Surrogate-model predictions for materials that may not exist (not simulated directly):

CdCaPaBr6 (P-31c) was studied in ML-r2SCAN+rVV10, where its atomization energy per atom equals 3.75 eV/atom.

Within ML-r2SCAN, YZrCo2 (Amm2) is found to have an atomization energy per atom of 4.91 eV/atom.

ZrCu2Al3 (P6/mmm) was studied in ML-r2SCAN, where its atomization energy per atom equals 4.45 eV/atom.

Within ML-r2SCAN, Hf3VBeB7 (P3m1) is found to have an atomization energy per atom of 6.84 eV/atom.